Estimates from a network trained on simulations for real and hypothetical materials (not simulated directly):

compound, space group, case, theory, result
Sc₃Ga₁₈Sn₁₉(010) surface, Cm, -, an ML model of the study of adsorption in HSE06+D4 (starting from r²SCAN's structures), adsorption energy of H by HSE06+D4 -0.3 eV
CdZnS₂(201) surface, P-4m2, -, an ML model of the study of adsorption in HSE06+D4 (starting from r²SCAN's structures), adsorption energy of Cl by HSE06+D4 0.5 eV
Zr₄Pb₃C₂(10-13) surface, P-6m2, -, ML-RPBE, adsorption energy of N by RPBE -1.0 eV
MnIrGe2, C2/m, (20-1) surface, ML-RPBE, adsorption energy of N by RPBE 0.5 eV
BMnO₃(11-20) surface, P6₃cm, -, an ML model of the study of adsorption in HSE06 (starting from r²SCAN's structures), adsorption energy of CH3 by HSE06 0.5 eV
LiI(11-20) surface, P6₃mc, -, ML-RPBE, adsorption energy of N2 by RPBE 2.1 eV
AlGa₂Bi₃Au₃(110) surface, P4/mmm, -, ML-DFT-r2SCAN, adsorption energy of H by r2SCAN 0.0 eV
PtAlIn(111) surface, F-43m, -, ML-DFT-r2SCAN, adsorption energy of F by r2SCAN -1.7 eV